VH26C24S8N4 [C2/c, monoclinic] / ML-r2SCAN+rVV10 / electron effective mass: 14.7 m₀